A fitted model's guesses for possibly hypothetical materials.

crystalline Mo gate on amorphous HfSiO4 / ML-r²SCAN (remark: a learned potential made the glass; this method failed a lab check) / effective work function 4.30 eV
ZnPSeS2 (space group C2/m) / ML-r2SCAN+rVV10 / hole mass 0.80 m_e
amorphous Ca-Al-B-O (cation ratio Ca:Al:B = 36:34:30) / ML-r²SCAN (remark: a learned potential made the glass) / static dielectric constant 8.6
SbSc7Al24N32 (space group Cmm2, #35) / ML-r²SCAN / electronic permittivity by r2SCAN 5.43
Rh2Zn3Ag2 (space group Pmc2_1, #26) / ML-r²SCAN / plasma frequency 4.44 eV
ZnSe/GaAs0.6875P0.3125, strained to GaAs (001) / ML-HSE06 + spin-orbit coupling (remark: this method failed a lab check) / electron barrier from the first layer into the second 0.06 eV
amorphous Ta-Nb-Zr-Y-O (cation ratio Ta:Nb:Zr:Y = 44:27:22:7) / ML-r2SCAN with HSE06's shift (remark: a learned potential made the glass; this method failed a lab check) / estimated Tauc gap 4.45 eV
HfTi3SiO10 (space group P1, #1), substitutional Ta impurity at the Ti site / ML-DD-RSH-CAM (remark: further charges may be stable) / transition level above valence band (+1/0) 4.49 eV